All values below are estimates from a machine-learned model of what the named method would give, not calculations or measurements. Some random noise has been added.

In ML-predicted r2SCAN, the interface segregation energy (referenced to the dopant inside the semiconductor, negative if the best interface site attracts it) associated with the Ta interstitial at the plane of contact between Ru2Si (Co2Si type) and SiGe(110) (remark: an idealized interface) is -2.6 eV.
System: an interface between V3Pd and Ge(110) containing Mn at an interstitial site (remark: an idealized interface); functional: ML-predicted r2SCAN; solute segregation energy (energy with the dopant at its preferred interface site less that with it in the semiconductor): -2.4 eV.
Checked the ML-predicted r2SCAN segregation energy for an extra Ni atom between lattice sites at the plane of contact between ZrVSi and Si(110) (remark: an idealized interface) and got about -2.0 eV.
In the ML-predicted r2SCAN description of a single C interstitial at the Ge(001) face beneath a layer of Zn (remark: an idealized interface), the best-site segregation energy (interface minus semiconductor interior) is about -2.37 eV.
In this work, the best-site segregation energy (interface minus semiconductor interior) for S on a host lattice site at the Si(111) face beneath a layer of Rh2Si (remark: an idealized interface) at the ML-predicted r2SCAN level is -2.07 eV.
